Estimates for ideal, clean interfaces

MgPd(110) grown on YOF(0001) was studied in ML-predicted r2SCAN+rVV10 (remark: this method failed a lab check: work of separation), where its ideal work of separation (W_sep) equals 0.6 J m-2.

TlErS2(0001) grown on TiO2(110) (P42/mnm) was studied in ML-predicted r2SCAN+rVV10, where its ideal work of separation (W_sep) equals 0.3 J m-2.

TiAl3(101) grown on GdNbO4(010) was studied in ML-predicted r2SCAN+rVV10 (remark: this method failed a lab check: work of separation), where its ideal work of separation (W_sep) equals 1.7 J m-2.

rhombohedral Al2O3(0001) grown on TlBiS2(0001) was studied in ML-predicted r2SCAN+rVV10, where its ideal work of separation (W_sep) equals 0.6 J m-2.

Within ML-predicted r2SCAN+rVV10, V3S(101) grown on Th(100) is found to have an ideal work of separation (W_sep) of 2.8 J m-2.

Rh(111) grown on GeSb2Te4(0001) was studied in ML-predicted r2SCAN+rVV10 (remark: this method failed a lab check: work of separation), where its ideal work of separation (W_sep) equals 1.9 J m-2.

Within ML-predicted r2SCAN+rVV10, LuMg(100) grown on CoSi2(111) is found to have an ideal work of separation (W_sep) of 3.7 J m-2.

Within ML-predicted r2SCAN+rVV10, Cu2MgSiS4(010) grown on CaCrO4(100) is found to have an ideal work of separation (W_sep) of 0.7 J m-2.

Within ML-predicted r2SCAN+rVV10, HfC(100) grown on Ca3SnO(100) (remark: this method failed a lab check: work of separation) is found to have an ideal work of separation (W_sep) of 1.3 J m-2.

Fm-3m PtIn2(110) on Fm-3m HfO2(110) was studied in ML-predicted r2SCAN+rVV10 (remark: this method failed a lab check: work of separation), where its ideal work of separation (W_sep) equals 0.9 J m-2.

Within ML-predicted r2SCAN+rVV10, t-ZrO2(100) grown on Lu2Sn2O7(110) is found to have an ideal work of separation (W_sep) of 2 J m-2.

Within ML-predicted r2SCAN+rVV10, Fm-3m Co2MnGa(110) on P63/mcm Hf5Ge3(10-10) is found to have an ideal work of separation (W_sep) of 4.1 J m-2.

Hf(10-11) grown on ScPd3(100) was studied in ML-predicted r2SCAN+rVV10, where its ideal work of separation (W_sep) equals 4.7 J m-2.

a Rh(001) coating on Ta2C(0001) was studied in ML-predicted r2SCAN+rVV10 (remark: this method has passed no lab check, and failed one on pairs that react), where its separation work equals 6.8 J m-2.

Within ML-predicted r2SCAN+rVV10, RuS2(100) grown on CsPbCl3(100) is found to have an ideal work of separation (W_sep) of 0.7 J m-2.

a Ta(110) coating on B-terminated TaB2(0001) was studied in ML-predicted r2SCAN+rVV10 (remark: this method has passed no lab check, and failed one on pairs that react), where its separation work equals 6.3 J m-2.

Within ML-predicted r2SCAN+rVV10, Cmce BaSiN2(010) on C2/c Ba2ZnO3(001) is found to have an ideal work of separation (W_sep) of 0.7 J m-2.

Within ML-predicted r2SCAN+rVV10, ZnO(10-10) grown on ZnGeN2(100) is found to have an ideal work of separation (W_sep) of 3.2 J m-2.

Within ML-predicted r2SCAN+rVV10, InTe(111) grown on Ni2Ge(101) is found to have an ideal work of separation (W_sep) of 1.7 J m-2.

Within ML-predicted r2SCAN+rVV10, Bi(01-12) grown on V3Si(100) is found to have an ideal work of separation (W_sep) of 2.4 J m-2.

LaCu2(0001) grown on RuO2(110) was studied in ML-predicted r2SCAN+rVV10, where its ideal work of separation (W_sep) equals 3.9 J m-2.

InN(11-20) grown on cubic CdS(110) was studied in ML-predicted r2SCAN+rVV10, where its ideal work of separation (W_sep) equals 1 J m-2.

I4/mmm Pt2Si(101) on P-3m1 CaZn2As2(0001) was studied in ML-predicted r2SCAN+rVV10 (remark: this method failed a lab check: work of separation), where its ideal work of separation (W_sep) equals 1.8 J m-2.

Ca2PI(10-14) grown on BaHCl(001) was studied in ML-predicted r2SCAN+rVV10, where its ideal work of separation (W_sep) equals 0.8 J m-2.

Within ML-predicted r2SCAN+rVV10, Fd-3m NdPt2(100) on Fd-3m HfW2(100) is found to have an ideal work of separation (W_sep) of 5.2 J m-2.

Pm-3m TmAu(110) on P-3m1 Sc2C(0001) was studied in ML-predicted r2SCAN+rVV10, where its ideal work of separation (W_sep) equals 2.3 J m-2.

Fm-3m Pt(100) on I4/mmm Pr2O2Te(103) was studied in ML-predicted r2SCAN+rVV10 (remark: this method failed a lab check: work of separation), where its ideal work of separation (W_sep) equals 2.1 J m-2.

Within ML-predicted r2SCAN+rVV10, R-3c LaCuO3(10-14) on F-43m SiGe(110) (remark: this method failed a lab check: work of separation) is found to have an ideal work of separation (W_sep) of 3.7 J m-2.

Within ML-predicted r2SCAN+rVV10, ZrSiS(001) grown on Cd(0001) is found to have an ideal work of separation (W_sep) of 0.6 J m-2.

Fm-3m Au(100) on F-43m AlAs(110) was studied in ML-predicted r2SCAN+rVV10 (remark: this method failed a lab check: work of separation), where its ideal work of separation (W_sep) equals 1.5 J m-2.

P63/mmc Pm(0001) on P63/mmc WS2(0001) was studied in ML-predicted r2SCAN+rVV10 (remark: this method failed a lab check: work of separation), where its ideal work of separation (W_sep) equals 1.4 J m-2.

Within ML-predicted r2SCAN+rVV10, ZrGe(001) grown on Pd2B(010) is found to have an ideal work of separation (W_sep) of 2.4 J m-2.